Task: estimate the ML-HSE06 result for Br5 Cl15 Co4 Tl12 [No. 127].
Answer: estimated band gap 3.2 eV

Q: What does ML-HSE06 give for Cs2 F6 Te1 [No. 2]?
A: The estimated band gap is 5.7 eV.

Task: estimate the ML-HSE06 result for Sc3FeTe6 [Cmc21].
Answer: estimated band gap 0.7 eV

Q: What does ML-HSE06 give for Al4 S12 Si3 [No. 161]?
A: The estimated band gap is 3.2 eV.